compound & functional & remark & interfacial work of separation [J m⁻²] \\
\hline
interface between Ir(111) and YF$_{3}$(001) (β-YF3 structure) & ML-r2SCAN+rVV10 & this method failed a lab check & 0.69 \\